Estimates, from a fitted model

# ML-estimated thermal conductivity [W/(cm K)]; ML-estimated linear thermal expansivity [10⁻⁶/K]
CdBiSeCl2, 0.0059 19.9
Cd0.9Ba0.1Se, 0.0168 5.9
AgBiMn, 0.0142 17.0
PrFeSb, 0.0310 13.0
Ag2MgGeO4, 0.0142 5.5
Bi2S3O9, 0.0149 17.2
Cs2NaErBr6, 0.0051 36.2
ZnInPS, 0.101 6.5